Learned estimates of DFT results for materials that may not exist:

crystal; symmetry; theory; Young's modulus [GPa]
MgIn3Co4S12; Im-3; ML-r²SCAN; 119